Estimated by a model fitted to DFT

tetragonal ZrO2, diffusing Au interstitials, q = +3 by estimated r2SCAN → migration barrier 2.26 eV
bulk 2H-MoS2, Lu(i) with charge +3 by estimated r2SCAN → activation energy for migration 1.45 eV
bixbyite In2O3, complex of Cl replacing an O atom and P on the O site by estimated HSE06 → pair binding energy (Cl_O(+1) + P_O(+5) → Cl_O–P_O(+6)) -1.2 eV
ZnS, vacancy-mediated Ta_Zn (V_Zn partner) in the -1 charge state, zinc-blende by estimated r2SCAN → migration enthalpy 1.75 eV
wurtzite GaN, nearest-neighbor pair of Nb replacing a Ga atom and substitutional Nb on the Ga sublattice by estimated HSE06 → binding energy (positive if they attract) (Nb_Ga(+2) + Nb_Ga(+2) → Nb_Ga–Nb_Ga(+4)) -1.64 eV
α-quartz SiO2, interstitial C next to interstitial Li by estimated HSE06 (remark: shallow levels aren't counted) → +3/+2 charge-state transition energy above the VBM 1.07 eV
Y3Al5O12 (space group Ia-3d), interstitial C diffusion, garnet, charge -2 by estimated r2SCAN → migration barrier 1.3 eV
β-Si3N4, nearest-neighbor pair of Ti on the Si site and a Mn_Si substitution by ML-estimated HSE06 (remark: shallow levels aren't counted) → 0/-1 transition level relative to the CBM (downward) 3.79 eV
Pt, Pt-site Sn with an adjacent Pt vacancy, fcc by ML-estimated r2SCAN → migration barrier 1.51 eV
wurtzite BeO, Zr on Be's site next to interstitial O by estimated HSE06 (remark: shallow levels aren't counted) → position of the +2/0 level above the VBM 3.33 eV
monoclinic HfO2, Na_i interstitial beside a Ta_Hf substitution by ML-predicted HSE06 (remark: shallow levels aren't counted) → (+1/0) level measured from the valence band maximum 4.81 eV
TiSi2 (space group Fddd), Ba(Ti) diffusing via V(Ti), C54 by estimated r2SCAN → migration barrier 3.88 eV
In0.5Ga0.5As, with In and Ga in alternate (001) planes (the real alloy is mostly random), Si replacing a Ga atom beside a B_Ga substitution by estimated HSE06 → pair binding energy for a Fermi level at mid-gap -0.05 eV
zinc-blende ZnSe, W atom at an interstitial site in the +1 charge state by ML-HSE06 → migration energy 1.04 eV
4H-SiC, interstitial vanadium diffusion, q = +1 by estimated r²SCAN → migration barrier 2.87 eV
TiO2 (space group P42/mnm), Te migration by the interstitial mechanism, rutile, charge +2 by ML-predicted r2SCAN → migration energy 1.25 eV
θ-Al2O3 (space group C2/m), Fe_i-H_i pair by surrogate HSE06 → binding energy (positive if they attract) (between neutral defects) 2.39 eV
Ge, substitutional Ni on the Ge sublattice diffusing with a Ge vacancy [+2], diamond-cubic by estimated r2SCAN → hopping barrier for long-range diffusion 1.01 eV
wurtzite ZnO, Zn at an interstitial site and the Li_i defect on neighbouring sites by ML-predicted HSE06 → binding energy (positive if they attract) (Fermi level at mid-gap) -0.82 eV
crystalline InGaZnO4, with Ga and Zn ordered in rows, niobium substituting for indium beside a cadmium atom occupying a gallium site by ML-HSE06 → binding energy evaluated at mid-gap 0.75 eV
cubic diamond (C), sodium interstitial beside interstitial hydrogen by surrogate HSE06 → binding energy with the Fermi level at the valence band's top -0.66 eV
cubic Sc2O3 (space group Ia-3), copper interstitial beside beryllium in place of one scandium atom by ML-estimated HSE06 → binding energy (positive if they attract) (Fermi level at mid-gap) 1.26 eV
HfZrO4 (space group Pc), W-on-Hf substitution next to one Sr atom in place of a host Hf atom, an ordered alloy by surrogate HSE06 (remark: shallow levels aren't counted) → position of the -5/-6 level above the VBM 5.55 eV
MgO (space group Fm-3m), As_O-Be_i complex by estimated HSE06 (remark: shallow levels aren't counted) → transition level above valence band (+5/+4) 0.5 eV